Estimated by a model fitted to DFT

Task: estimate the ML-HSE06 result for Zn(Zr) diffusing via V(Zr) with charge -6 in ZrO2 (P21/c) (monoclinic).
Answer: rate-limiting migration barrier 2.12 eV

Task: estimate the estimated HSE06 result for interstitial F next to interstitial N in 4H-SiC (remark: shallow levels aren't counted).
Answer: transition level above valence band (+1/0) 0.92 eV

Q: What does surrogate HSE06 give for Al on Ge's site next to a vacancy of Si in zinc-blende SiGe (F-43m) (an ordered alloy)?
A: The defect-pair binding energy for Al_Ge(-1) + v_Si(-1) → Al_Ge–v_Si(-2) is 0.34 eV.

Q: What does estimated HSE06 give for Y substituting for In beside S on the O site in bixbyite In2O3 (remark: shallow levels aren't counted)?
A: The transition level above valence band (+4/+2) is 0.87 eV.

Q: What does estimated HSE06 give for the +4 state of Se_int in Hf0.5Zr0.5O2 in hafnia's polar orthorhombic form, with Hf and Zr in alternate (001) planes?
A: The rate-limiting migration barrier is 2.19 eV.

Q: What does ML-predicted HSE06 give for Ca at a Ga site next to Re in place of one Ga atom in wurtzite GaN (P63mc)?
A: The binding energy for Ca_Ga(-1) + Re_Ga(+3) → Ca_Ga–Re_Ga(+2) is 1.55 eV.

Q: What does surrogate HSE06 give for Ga in place of one Y atom paired with a Zr_Y substitution in C-type Y2O3?
A: The binding energy (positive if they attract) (Ga_Y(+1) + Zr_Y(+1) → Ga_Y–Zr_Y(+2)) is 0.04 eV.

Q: What does ML-predicted HSE06 give for a vacancy of Hf next to interstitial Cu in monoclinic HfO2 (P21/c)?
A: The binding energy when E_F lies at mid-gap is 3.96 eV.